Estimates for ideal, clean interfaces

Task: estimate the surrogate r²SCAN+rVV10 result for a film of Pm3̄m SrTl(100) on C2/m Hf₂Te(100).
Answer: work of separation (WoS) 1.34 J m-2